Wherever a method is named below, the value is a machine-learned estimate of what it would give, not a calculation or measurement. Some random noise has been added.

At the ML-estimated hybrid DFT (HSE06) level, the complex binding energy for neutral pair from neutral constituents (energy cost of separating the pair) for a Se–Pt defect pair (Se_Si–Pt_i) in zincblende Si0.5Ge0.5 (an ordered alloy) is 0.65 eV.
Based on ML-estimated DFT (r2SCAN), the dopant segregation energy for an interstitial Ru atom at the interface of Si(111) with an overlayer of Pt2Ge (Fe2P type) (remark: an idealized interface) is estimated at -1.56 eV.
Entry for Ru on Cu's site next to interstitial Au in Cu2O (Pn-3m): ML-estimated hybrid DFT (HSE06) binding energy of the complex (neutral pair from neutral constituents, isolated defects minus complex) = 1.37 eV.
Modelling a nearest-neighbor In_Si–Na_i pair in zinc-blende Si0.5Ge0.5 (ordered alloy structure) with ML-estimated hybrid DFT (HSE06), one finds that the binding energy (positive if they attract) (between neutral defects) is about 1.77 eV.
This section concerns Sr(111) on N-terminated Ta2N(-12-11) with 10.8 N atoms per square nanometre between them (remark: this method has passed no lab check, and failed one on pairs that react), whose relaxed separation energy per unit area in ML-estimated r²SCAN+rVV10 is 2.3 J/m2.
Property: segregation energy per dopant atom; system: the Al-on-Si substitution at the interface of SiGe(110) with an overlayer of ZrGe2 (remark: an idealized interface); ML-estimated DFT (r2SCAN) value: about -0.35 eV.
Within the ML-estimated hybrid DFT (HSE06) approximation, the E_bind for neutral pair from neutral constituents (positive means attraction) for the Zn-As pair (ZnSi–AsN) in beta-silicon nitride takes the value 2.2 eV.
Estimated relaxed work of separation (impurity left on the energetically preferred surface) for the Cu(001)/Ta3N5(110) boundary decorated with O at 4.4 atoms per nm² (remark: this method failed its lab check) (ML-estimated r²SCAN+rVV10): 1.07 J/m2.
